# Approximate values from a learned model (not first-principles results)

crystal & symmetry & theory & remark & result \\
\hline
amorphous Mg50Si29Sr21 oxide & - & ML-r²SCAN & a learned potential made the glass & formation energy per atom -3.02 eV per atom \\
Tl₄As₂O₅ & Cm, No. 8 & ML-HSE06 & - & predicted energy gap 2.67 eV \\
Hf₂Co₃Ni & R3̄m, No. 166 & ML-r²SCAN & - & plasma frequency 3.37 eV \\
CaYAuTe₃ & Cmcm, No. 63 & ML-r2SCAN+rVV10 & - & predicted energy gap 0.86 eV \\